Q: What does ML-r2SCAN+rVV10 give for PbSe (111) grown on Gd2O3 (110)?
A: The interface dipole is 1.11 eV.

Q: What does ML-r2SCAN+rVV10 give for ZrN (100) grown on tetragonal GeO2 (110), lattice match 3?
A: The interface dipole is -3.58 eV.

Q: What does ML-r2SCAN+rVV10 give for HfIr3 (100) grown on stannite Cu2BeSnS4 (110)?
A: The interface dipole is -0.08 eV.

Q: What does ML-r2SCAN+rVV10 give for BaMgF4 (010) grown on AlN (11-20)?
A: The interface dipole is -1.20 eV.

Task: estimate the ML-r2SCAN+rVV10 result for Ta2C (10-10) grown on tetragonal PbTiO3 (100).
Answer: interface dipole 0.46 eV

Task: estimate the ML-r2SCAN+rVV10 result for SrTiO3 (110) grown on WSe2 (0001).
Answer: interface dipole 0.01 eV

Task: estimate the ML-r2SCAN+rVV10 result for SrAg5 (10-10) grown on Y6WO12 (10-11), lattice match 2.
Answer: interface dipole 0.33 eV

Q: What does ML-r2SCAN+rVV10 give for YF3 (101) grown on cubic C (110)?
A: The interface dipole is -0.01 eV.

Q: What does ML-r2SCAN+rVV10 give for LaYO3 (100) grown on Gd3Ga5O12 (110)?
A: The interface dipole is -0.10 eV.

Task: estimate the ML-r2SCAN+rVV10 result for Na (110) grown on BaSnO3 (110).
Answer: interface dipole -1.51 eV

Task: estimate the ML-r2SCAN+rVV10 result for monoclinic MoO2 (100) grown on HfS2 (0001).
Answer: interface dipole -0.68 eV

Task: estimate the ML-r2SCAN+rVV10 result for Ti2O (0001) grown on SrSnO3 (010).
Answer: interface dipole 1.23 eV

Task: estimate the ML-r2SCAN+rVV10 result for LiBr (110) grown on AlSb (100).
Answer: interface dipole -1.32 eV

Task: estimate the ML-r2SCAN+rVV10 result for SrNb4O6 (001) grown on AlGaN2 (100) [wurtzite (11-20)].
Answer: interface dipole -1.65 eV

Q: What does ML-r2SCAN+rVV10 give for AlN (10-10) grown on Zn2SnO4 (001) [spinel (100)]?
A: The interface dipole is 0.63 eV.

Task: estimate the ML-r2SCAN+rVV10 result for P-3m1 SrZn2P2(0001) on Cmcm InPO4(011).
Answer: interface dipole -1.21 eV

Task: estimate the ML-r2SCAN+rVV10 result for PbS (100) grown on CuGaSe2 (110).
Answer: interface dipole -1.08 eV

Task: estimate the ML-r2SCAN+rVV10 result for Fd-3m ZnGa2O4(111) on P42/mnm MgH2(110).
Answer: interface dipole -1.12 eV

Task: estimate the ML-r2SCAN+rVV10 result for Zr5Te4 (100) grown on CaMg2As2 (0001).
Answer: interface dipole 0.33 eV

Task: estimate the ML-r2SCAN+rVV10 result for Dy (10-10) grown on GeSb2Te4 (0001).
Answer: interface dipole -0.96 eV

Q: What does ML-r2SCAN+rVV10 give for ZnGa2S4 (100) grown on trigonal SiO2 (10-11), lattice match 2?
A: The interface dipole is -1.22 eV.

Q: What does ML-r2SCAN+rVV10 give for BiOF (001) grown on Lu2O3 (110)?
A: The interface dipole is 0.71 eV.

Q: What does ML-r2SCAN+rVV10 give for Co2FeAl (111) grown on rhombohedral LaAlO3 (0001)?
A: The interface dipole is 0.96 eV.

Task: estimate the ML-r2SCAN+rVV10 result for SrTe (100) grown on GaSe (0001) (P63/mmc).
Answer: interface dipole -0.01 eV